Estimates for ideal, clean interfaces

ML-predicted r2SCAN+rVV10 gives hexagonal molybdenum mononitride (11-20) covered by cubic sodium(110) a work of separation of 1.39 J/m^2.